Estimated by a model fitted to DFT

formula & theory & remark & work of separation [J/m²] \\
\hline
Pd(001) on a ReO₃(110) substrate & surrogate r2SCAN+rVV10 & this method has passed no lab check, and failed one on pairs that react & 0.9 \\
P63/mmc Ta3AlC2(0001) on Fm-3m Ca(111) & surrogate r2SCAN+rVV10 & - & 2.7 \\